monolayer PdSe₂ supported on VS₂ by ML-r2SCAN+rVV10 => unrelaxed work of separation 0.30 J/m²
amorphous Ge55Te45 by ML-r2SCAN+rVV10 (remark: a learned potential made the glass) => Young's modulus 33.7 GPa
tetragonal Ca₂OSe (space group P4/nmm), F_Se defect by ML-HSE06 (remark: further charges may be stable) => transition level above valence band (0/-1) 3.60 eV
Sc5Tl2Al (space group I4/mcm), (101) surface by ML-r2SCAN => surface energy 1.26 J/m2
hexagonal titanium diboride (TiB₂) (space group P6/mmm), (0001) surface plane by ML-RPBE => adsorption energy of H by RPBE -1.19 eV
Co₂MnGa(100) [Fm-3m]/Pb₂O₃(10-1) [P2₁/c] contact by ML-r2SCAN+rVV10 with HSE06 band edges (remark: this method failed a lab check) => electron barrier 0.36 eV
Pt(001)/KCl(110) stack by ML-r2SCAN+rVV10 with HSE06 band edges => electron barrier 3.17 eV
Na3MnCu2SnSbO10 (space group C2/m) by ML-HSE06 => electronic permittivity 3.87
amorphous Si52Al36Y12 oxide by ML-r2SCAN (remark: a learned potential made the glass) => estimated gap with tail states 4.60 eV
tetragonal AgTl₂AsSe₂ (space group I-4m2) by ML-r2SCAN and r2SCAN+rVV10 => electronic permittivity 16.1
monoclinic Ba₄Ca₂Hf₃Si₃N₁₂ (space group C2/m) by ML-r2SCAN+rVV10 => formation energy -1.53 eV/atom
tetragonal SnGe₂Si (space group I-42d), P_Si defect by an ML model of the study of a defect (r2SCAN, against HSE06's band edges) (remark: further charges may be stable) => defect's formation energy in mid-gap, under the growth that favours it 0.77 eV
β-(Al₀.₃₇₅Ga₀.₆₂₅)₂O₃/β-Al₀.₅In₀.₂₅Ga₁.₂₅O₃ interface, pseudomorphic on β-Al₁.₂₅In₀.₂₅Ga₀.₅O₃(−201) by an ML model of a dielectric-dependent hybrid + spin-orbit coupling (remark: this method failed a lab check) => electron barrier from the first layer into the second -0.33 eV
rhombohedral Zr₁₉Zn₂In₃N₁₄ (zirconium zinc indium nitride) (space group R-3m) by ML-r2SCAN => formation energy -1.52 eV/atom
orthorhombic V₄GeN₂ (space group Cmcm) by ML-r2SCAN => bulk modulus 207 GPa
monoclinic zinc metasilicate (ZnSiO₃) (space group C2/c), Al_Si defect by ML-HSE06 (remark: further charges may be stable) => transition level above valence band (+1/0) 0.28 eV
As₅₈Te₃₈S₄ glass by ML-r2SCAN (remark: a learned potential made the glass) => static dielectric constant 22.1
rhombohedral Ni₃MoO₆ (nickel molybdenum oxide) (space group R3) by ML-r2SCAN+U => bulk modulus 181 GPa
Te₄₉Si₂₉S₁₄P₈ glass by ML-r2SCAN+rVV10 (remark: a learned potential made the glass) => Young's modulus 16.9 GPa
orthorhombic HfZrN (hafnium zirconium nitride) (space group Cmmm), (151) surface plane by ML-RPBE => adsorption energy of CO by RPBE -2.63 eV
(110)-oriented cubic Na-La-Tl compound NaLa₃Tl₄ surface (space group Im-3m) by ML-r2SCAN => work function 3.17 eV
trigonal Ba₃UHf₂O₉ (barium uranium hafnium oxide) (space group P-3m1), at 300 K by ML-r2SCAN+U => isotopically pure lattice thermal conductivity 4.6 W/(m K)
monoclinic Cs₂LuNbS₈ (cesium lutetium niobium sulfide) (space group Cc) by ML-r2SCAN => electronic permittivity by r2SCAN 4.80
(101)-oriented tetragonal Al-V-Ni-Mo compound Al₆V₁₅Ni₂Mo₄ surface (space group P4₂/mnm) by ML-r2SCAN => work function 4.21 eV
monoclinic zirconium trichloride (ZrCl₃) (space group C2/m), (001) surface plane by ML-r2SCAN+rVV10 => surface energy 0.13 J/m2
monoclinic Sr₃AlAs₃ (strontium aluminum arsenide) (space group P2₁/c), (11-1) surface plane by ML-r2SCAN+rVV10 => ionization energy 3.36 eV
Th3Ag (space group R-3c), (11-23) surface by ML-r2SCAN => adsorption energy of OH by r2SCAN -2.29 eV
monoclinic ZnHg₂Te₂S₄ (space group Cm) by ML-r2SCAN => shear modulus 11.9 GPa
monoclinic La₂I₂Br (space group C2/m) by ML-r2SCAN (remark: without LO-TO splitting) => highest zone-center phonon frequency 167 cm-1
hexagonal Ca-Pd compound CaPd₅ (space group P6/mmm), interstitial Pd diffusion, path: the easiest by ML-r2SCAN on a learned potential's paths => migration barrier 0.72 eV
PrBr₃(10-10) [P6₃/m] with a C(0001) [P6₃/mmc] overlayer by ML-r2SCAN+rVV10 (remark: this method failed a lab check) => work of separation 0.17 J/m²
Bi₂Te₂S(0001) [R-3m] with a MgMoN₂(0001) [P6₃/mmc] overlayer by ML-r2SCAN+rVV10 with HSE06 band edges => valence offset (film less substrate) 1.30 eV